Surrogate-model predictions

surrogate r2SCAN+rVV10 run on TiGe2(111) on top of YPt3(100) finished: work of separation = 3.72 J/m²
surrogate r2SCAN+rVV10 run on P4/mmm NbRu(101) on Pm-3m HfRu(100) finished: work of separation = 5.02 J/m²